Approximate values: calculated results with some random noise added.

Property: W_sep (unrelaxed); system: a crystalline WN gate on Al2O3, with 7 O/nm² at the interface (remark: a learned potential made the glass); approximate r²SCAN value: about 3.3 J/m2.
As for crystalline Pt on amorphous HfO2 with 7 O/nm² between them (remark: a learned potential made the glass), the W_sep (unrelaxed) with approximate r²SCAN comes out at about 1.76 J/m2.
The entry for single-layer GeSe on an AuAl2(111) electrode (remark: the sheet didn't stay whole) records the approximate r2SCAN+rVV10 W_ad (unrelaxed) as 1.03 J/m2.
The entry for single-layer WSi2N4 on an Al(110) electrode records the approximate r2SCAN+rVV10 W_ad (unrelaxed) as 0.6 J/m2.
